At the ML-r2SCAN meta-GGA level, one uranium and one cobalt atom with their lattice sites swapped in U-Co compound UCo in I2_13 (charge: 0) shows a formation energy of a close antisite pair of 2.42 eV.

According to ML-r2SCAN meta-GGA, one ruthenium and one titanium atom with their lattice sites swapped in TiRuP (titanium ruthenium phosphide) in P-62m (charge: 0) has a formation energy of a close antisite pair of 1.66 eV.